Estimates, from a fitted model

WO2Br2 (tungsten dioxydibromide) (ML-estimated stiffness coefficient C44: 13.6 GPa)